Calculated results with some random noise added

formula & case & functional & reaction energy gain for B_C(-1) + S_C(+2) → B_C–S_C(+1) [eV] \\
\hline
4H-SiC & 1NN complex of a single S atom replacing C with the B-on-C substitution & approximate HSE06 & 0.3 \\